Within ML-r2SCAN, Ge0.53Al0.47O1.47N0.2 glass (remark: a learned potential made the glass) is found to have an estimated band gap Eg including band-tail states of 3.13 eV.